Surrogate-model predictions

Within estimated r²SCAN+rVV10, CoAl(110) on Zr-ended Zr2SnC(0001) (211 MAX structure) (remark: this method has passed no lab check, and failed one on pairs that react) is found to have an ideal work of separation (W_sep) of 4.22 J m-2.